Estimated by a model fitted to DFT

surrogate r2SCAN+rVV10 gives Cmcm ZrSi (010) with a P4/mmm TiAlN2 (001) [rock salt (100)] overlayer a work of separation of 1.99 J/m².
surrogate r2SCAN+rVV10 gives Fm-3m DyH2 (111) with a P6_3/mmc AuSn (10-11) overlayer a work of separation of 1.73 J/m².
surrogate r2SCAN+rVV10 predicts that Fm-3m PbTe(100) on Pnma MgB4(101) has a work of separation of 1.4 J/m².
surrogate r2SCAN+rVV10 gives Pm-3m BaSnO3 (100) with an I-42d CuAlTe2 (001) overlayer a work of separation of 0.59 J/m².
surrogate r2SCAN+rVV10 gives Fm-3m CaS (100) with a Pm-3m HoHg (100) overlayer (remark: this method failed a lab check: work of separation) a work of separation of 1 J/m².
surrogate r2SCAN+rVV10 gives C2/c BiVO4 (11-1) with a Fm-3m Ni (110) overlayer (remark: this method failed a lab check: work of separation) a work of separation of 1.39 J/m².
surrogate r2SCAN+rVV10 predicts that CuZn(110) on Al-ended Nb2AlC(0001) (211 MAX structure) (remark: this method has passed no lab check, and failed one on pairs that react) has a work of separation of 2.92 J/m².
surrogate r2SCAN+rVV10 predicts that P42/mnm RuO2(110) on F-43m CdTe(100) (remark: this method failed a lab check: work of separation) has a work of separation of 0.86 J/m².
surrogate r2SCAN+rVV10 gives Fm-3m CaO (100) with a Pm-3m TiIr3 (100) overlayer (remark: this method failed a lab check: work of separation) a work of separation of 1.06 J/m².
surrogate r2SCAN+rVV10 predicts that P4_2/mnm Ti2N (110) with a P6_3/mmc Ti2AlC (0001) overlayer has a work of separation of 3.43 J/m².
surrogate r2SCAN+rVV10 gives La(111) on B-ended HfB2(0001) (aluminium diboride structure) (remark: this method has passed no lab check, and failed one on pairs that react) a work of separation of 4.67 J/m².
surrogate r2SCAN+rVV10 gives I41/amd WB(112) on Pa-3 ZnSe2(100) (remark: this method failed a lab check: work of separation) a work of separation of 2.1 J/m².
surrogate r2SCAN+rVV10 predicts that Pmmn Ag3Sn(100) on I4/mcm Ta2Si(112) has a work of separation of 2.51 J/m².
surrogate r2SCAN+rVV10 gives P6_3/mmc TaS2 (0001) with a Pm-3m AuZn (110) overlayer a work of separation of 0.94 J/m².
surrogate r2SCAN+rVV10 gives F-43m InAs (100) with a Cmce LaOS (201) overlayer a work of separation of 0.94 J/m².
surrogate r2SCAN+rVV10 predicts that P63/mmc Ti(0001) on Fm-3m K2O(111) (remark: this method failed a lab check: work of separation) has a work of separation of 0.55 J/m².
surrogate r2SCAN+rVV10 gives P6_3/mcm Sc5Ge3 (0001) with a P6_3/mmc Zn (0001) overlayer a work of separation of 2.17 J/m².
surrogate r2SCAN+rVV10 predicts that P63/mmc WB2(0001) on Pm-3m NbIr3(110) has a work of separation of 5.89 J/m².
surrogate r2SCAN+rVV10 predicts that Fm-3m ZrN (100) with a Pm-3m RuAl (100) overlayer has a work of separation of 3.88 J/m².
surrogate r2SCAN+rVV10 gives Fd-3m YPt2(110) on Cmc21 Cs2Se3(010) (remark: this method failed a lab check: work of separation) a work of separation of 1.04 J/m².
surrogate r2SCAN+rVV10 gives I4/mmm KrF2 (112) with a Fm-3m TiN (100) overlayer (remark: this method failed a lab check: work of separation) a work of separation of 3.65 J/m².
surrogate r2SCAN+rVV10 gives I41md NbAs(001) on I4/mcm Cr5B3(001) a work of separation of 5.34 J/m².
surrogate r2SCAN+rVV10 gives a Cr (110)/CuAl2-type Ta2Si (112) stack (remark: this method has passed no lab check, and failed one on pairs that react) a work of separation of 4.09 J/m².
surrogate r2SCAN+rVV10 predicts that Cmcm ZrGe2 (001) with an Im-3m K (100) overlayer has a work of separation of 0.83 J/m².
surrogate r2SCAN+rVV10 predicts that P-3m1 Ni2In3 (0001) with a P6_3/mmc Mg (0001) overlayer has a work of separation of 1.6 J/m².
surrogate r2SCAN+rVV10 predicts that Pna2_1 ZnSiN2 (100) with a C2/m MgV2O6 (001) overlayer has a work of separation of 1.33 J/m².
surrogate r2SCAN+rVV10 predicts that I-4 Zr3Te (110) with an I4/mcm TiSb2 (101) overlayer has a work of separation of 3.56 J/m².
surrogate r2SCAN+rVV10 predicts that R-3m NaHF2 (11-20) with an I4_1md NbP (001) overlayer (remark: this method failed a lab check: work of separation) has a work of separation of 0.87 J/m².
surrogate r2SCAN+rVV10 gives Pbca PdSe2 (001) with an I-42d CdSiAs2 (101) overlayer a work of separation of 0.39 J/m².
surrogate r2SCAN+rVV10 predicts that Fd-3m MgRh2O4 (110) with a Fm-3m Mg2Ge (110) overlayer has a work of separation of 3.4 J/m².
surrogate r2SCAN+rVV10 predicts that F-43m CuI (110) with a F-43m GaSb (100) overlayer has a work of separation of 0.2 J/m².
surrogate r2SCAN+rVV10 predicts that Pnma PtGe (011) with a P-62m TaN (10-11) overlayer has a work of separation of 2.24 J/m².